Compound; Symmetry; Case; Method; ΔE_f [eV]
LaYRu4P4; P4/mmm; neutral Ru vacancy, Ru-rich; ML-r²SCAN; 1.4
Dy2Mn3Zn4; Pnma, no. 62; neutral Va_Mn, Mn-rich; ML-r²SCAN; 1.1
C13H23N3O3; P1, no. 1; neutral Va_O, O-rich; ML-r²SCAN; 3.1
Ac2SnO5; C2/c; neutral Ac vacancy, Ac-rich; ML-r²SCAN; 12.6
Mn2Ni5Pt; Pbam; neutral Ni vacancy, Ni-rich; ML-r²SCAN; 1.7
Zr6Pd7Cu16; Fm-3m, no. 225; neutral Va_Pd, Pd-rich; ML-r²SCAN; 1.8
ThZnAsN; R-3m, no. 166; neutral Va_N, N-rich; ML-r²SCAN; 3.9
B2O3; Aea2, no. 41; neutral Va_B, B-rich; ML-r²SCAN; 10.5
BaZn2Cr2; P4/nmm, no. 129; neutral Va_Zn, Zn-rich; ML-r²SCAN; 1.0
PrAlO3; Pnma, no. 62; neutral Va_O, O-rich; ML-r²SCAN; 6.9
ZnSc2O4; I41/amd; neutral O vacancy, O-rich; ML-r²SCAN+U; 5.8
Ti3WN4; Cmmm, no. 65; neutral Va_Ti, Ti-rich; ML-r²SCAN; 1.9
Mo6PtMg3N2; R32, no. 155; neutral Va_N, N-rich; ML-r²SCAN; 2.6
TmLuOs; Pnma, no. 62; neutral Va_Tm, Tm-rich; ML-r²SCAN; 3.3
Cs6BaMg4Ge13; R3; neutral Ba vacancy, Ba-rich; ML-r²SCAN; 3.6
Ca8Zr9Ge3O32; P6_322, no. 182; neutral Va_Ca, Ca-rich; ML-r²SCAN+U; 10.0
stannite Cu2CdGeTe4; -; neutral Va_Te, Te-rich; ML-r²SCAN; 1.9
LaGaBa2; P6/mmm, no. 191; neutral Va_Ba, Ba-rich; ML-r²SCAN+rVV10; 1.1
TmGaTe2; Cm; neutral Te vacancy, Te-rich; ML-r²SCAN; 3.2
La2FeTe4; P2_1, no. 4; neutral Va_La, La-rich; ML-r²SCAN+rVV10; 5.4
Ho5P3C2Se5; P4/nmm, no. 129; neutral Va_Se, Se-rich; ML-r²SCAN; 3.1
C2H7BaO8P; P2_1/c, no. 14; neutral Va_O, O-rich; ML-r²SCANh; 3.5
ordered Cd0.5Zn0.5S; I-42d, no. 122; neutral Va_S, S-rich; ML-r²SCAN+rVV10; 3.3
CuMg4O5; C2; neutral Mg vacancy, Mg-rich; ML-r²SCAN+U; 6.7
Pa3AsN4; Cmcm; neutral N vacancy, N-rich; ML-r²SCAN; 3.0
HoAuIn; P-62m, no. 189; neutral Va_Ho, Ho-rich; ML-r²SCAN; 3.0
Tl2BiSbTe4; R-3m, no. 166; neutral Va_Bi, Bi-rich; ML-r²SCAN+rVV10; 1.3
La2O2(CN2); P-3m1, no. 164; neutral Va_La, La-rich; ML-r²SCAN; 12.4
spinel ZnY2S4; -; neutral Va_S, S-rich; ML-r²SCAN; 3.7
Y3Ru2Ag; P4/mmm; neutral Ru vacancy, Ru-rich; ML-r²SCAN; 0.9
Ir2Sn3; P-4c2, no. 116; neutral Va_Ir, Ir-rich; ML-r²SCAN; 1.5
CuBe6; R-3, no. 148; neutral Va_Be, Be-rich; ML-r²SCAN; 0.9